Estimated by a model fitted to DFT

Compound  Method  Remark  Work of separation [J/m²]
LaSn3(100) [Pm-3m] on top of CdSe(10-10) [P63mc]  surrogate r2SCAN+rVV10  this method failed a lab check: work of separation  1
P4/mmm FeNi(101) on F-43m ZnTe(111)B  surrogate r2SCAN+rVV10  this method failed a lab check: work of separation  1.5
Ta2N(0001) [P-31m] on top of Cu(100) [Fm-3m]  surrogate r2SCAN+rVV10  -  4.4
LaNi2(110) [Fd-3m] on top of Zr5Te6(11-20) [P-3m1]  surrogate r2SCAN+rVV10  -  2.2
P4/nmm CuMnAs(001) on Pm-3m TmTl(111)  surrogate r2SCAN+rVV10  -  2.5
YNi2(100) [Fd-3m] on top of Ti5Si3(10-10) [P63/mcm]  surrogate r2SCAN+rVV10  -  3.7
P-3m1 AgScSe2(0001) on Cmcm BaZnOS(110)  surrogate r2SCAN+rVV10  -  1.1
P6/mmm BaAg5(0001) on Pna21 ZnCl2(110)  surrogate r2SCAN+rVV10  this method failed a lab check: work of separation  1.1
FeAs2(010) [Pnnm] on top of CdS(110) [F-43m]  surrogate r2SCAN+rVV10  -  0.5
P-6m2 WN(10-10) on R-3 CaSnO3(10-14)  surrogate r2SCAN+rVV10  this method failed a lab check: work of separation  1.2
LaYO3(100) [Pnma] on top of BiInO3(010) [Pna21]  surrogate r2SCAN+rVV10  -  2.2
Co2FeAl(110) [Fm-3m] on top of ScSb(100) [Fm-3m]  surrogate r2SCAN+rVV10  -  2.2
Pm-3m KZnF3(110) on Pnma LaRhO3(001)  surrogate r2SCAN+rVV10  -  2.1
Pm-3m BaSnO3(110) on P42/mmc PtS(101)  surrogate r2SCAN+rVV10  -  1.1
MoO2(001) [P42/mnm] on top of CsAu(110) [Pm-3m]  surrogate r2SCAN+rVV10  this method failed a lab check: work of separation  0.9
ZrB2(0001) [P6/mmm] on top of MoP(10-11) [P-6m2]  surrogate r2SCAN+rVV10  -  4.6